Estimates for ideal, clean interfaces

InGaO3(10-10) (P6_3/mmc) on top of ZnSe(110) (F-43m) by surrogate r2SCAN+rVV10 → work of separation 0.57 J/m²
Sr2Nb5O9(001) (P4/mmm) on top of ScAl3(100) (Pm-3m) by surrogate r2SCAN+rVV10 → work of separation 1.86 J/m²